formula; theory; density [g/cm³]
amorphous Si₀.₈₂Y₀.₁₁La₀.₀₇O₁.₀₃₆N₀.₅₈₃; an ML model of a learned potential; 3.25
amorphous Al57Si43 oxynitride with 36% N; an ML model of a learned potential; 2.84